Compound & Symmetry & System & Theory & Work function [eV] \\
\hline
In1 Pd2 Pt9 (010) surface & C2221, #20 & - & ML-r2SCAN & 5.3 \\
Mn3GaAl2 & P4/mmm & (103) surface & ML-r2SCAN & 4.5 \\
Pd1 Rh1 (111) surface & Pm-3m, #221 & - & ML-r2SCAN & 5.0 \\
Mn1 P1 Pt5 (001) surface & P4/mmm, #123 & - & ML-PBEsol & 5.5 \\
As1 Cu1 La2 (010) surface & Cmcm, #63 & - & ML-r2SCAN & 3.1 \\
La2 O3 Y1 (131) surface & C2/m, #12 & - & ML-r2SCAN & 2.6 \\
Ag3 F12 Mg4 (301) surface & Im-3, #204 & - & ML-r2SCAN & 6.6 \\
Co3Ta2Si & P4/mmm & (111) surface & ML-r2SCAN & 4.3 \\
Mn1 Pt2 Zn1 (110) surface & Pmn21, #31 & - & ML-r2SCAN & 4.6 \\
Co5 Mg1 Ti4 (10-14) surface & R-3m, #166 & - & ML-r2SCAN & 3.7 \\
Fe4 Ge6 Hf1 (001) surface & I-42m, #121 & - & ML-r2SCAN & 4.6 \\
KBaNbMoO6 & I4122 & (110) surface & ML-r2SCAN & 2.9 \\
Co7 Pt5 Re6 Si6 (100) surface & Fmm2, #42 & - & ML-r2SCAN & 5.0 \\
Ag1 Mg2 Rh1 (210) surface & Fm-3m, #225 & - & ML-r2SCAN & 3.9 \\
Cu1 Ru4 Ti2 Yb3 (112) surface & P4/mmm, #123 & - & ML-r2SCAN & 3.5 \\
Sb3 Sc4 (100) surface & I-43d, #220 & - & ML-r²SCAN+rVV10 & 3.7 \\
Ce1 S4 (001) surface & P4/mbm, #127 & - & ML-r²SCAN+rVV10 & 5.5 \\
Tb3NbOs3 & R-3 & (11-20) surface & ML-r2SCAN & 2.9 \\
Mn3Pd2 & Pmmm & (101) surface & ML-r²SCAN+rVV10 & 4.3 \\
TbMo2Al & P-3m1 & (11-24) surface & ML-r2SCAN & 3.6 \\
Au1 Pt3 (111) surface & Pm-3n, #223 & - & ML-r²SCAN+rVV10 & 5.6 \\
Hg4 S3 Se1 (0001) surface & R3m, #160 & - & ML-r2SCAN & 5.4 \\
Ag5 Ba2 Ga12 P1 Sr1 (10-12) surface & P63/mmc, #194 & - & ML-r²SCAN+rVV10 & 3.7 \\
Ni6MgAs & P4/mmm & (210) surface & ML-r2SCAN & 4.3 \\
ScHf2TiC4 & P21/m & (001) surface & ML-r2SCAN & 4.4 \\
O12 Ru3 Sr2 (110) surface & I41/a, #88 & - & ML-r2SCAN & 5.5 \\
SrPd4Sb12 & Im-3 & (301) surface & ML-r²SCAN+rVV10 & 4.4 \\
Sc3IrGe3 & Pnma & (210) surface & ML-r2SCAN & 4.0 \\
OsSc6N4 & I4/mmm & (110) surface & ML-r2SCAN & 3.0 \\
YAl2 & Fd-3m & (100) surface & ML-r2SCAN & 3.4 \\
B2 La9 N9 Si4 (001) surface & I4, #79 & - & ML-r2SCAN & 2.2 \\
Au3 Ni1 Sb4 (013) surface & P2/m, #10 & - & ML-r2SCAN & 4.6 \\